# Machine-learning estimates for real and hypothetical materials (not first-principles results)

With ML-r²SCAN+U, we obtain for CoF3 in Pm-3m (remark: without LO-TO splitting) a top optical phonon of 561 cm⁻¹. With ML-r²SCAN+rVV10, we obtain for GaBi7Ge8Te20 in Pmmn (remark: without LO-TO splitting) a top optical phonon of 177 cm⁻¹. Calculations on BaScGe4N7 in P63mc with ML-DFT-r2SCAN (remark: without LO-TO splitting) yield a top optical phonon of 887 cm⁻¹. Calculations on C2H6BCl3Te in Pbcm with ML-r²SCAN+rVV10 (remark: without LO-TO splitting) yield a top optical phonon of 3264 cm⁻¹. Calculations on CuO3 in C2/m with ML-r²SCAN+U+rVV10 (remark: without LO-TO splitting) yield a top optical phonon of 1635 cm⁻¹. Calculations on AlMo2Si in P63/mmc with ML-DFT-r2SCAN (remark: without LO-TO splitting) yield a top optical phonon of 411 cm⁻¹. Calculations on Ca3GeO in Imma with ML-r²SCAN+rVV10 (remark: without LO-TO splitting) yield a top optical phonon of 423 cm⁻¹. Calculations on Bi(HCO2)3 in R3m with ML-DFT-r2SCAN (remark: without LO-TO splitting) yield a top optical phonon of 3087 cm⁻¹.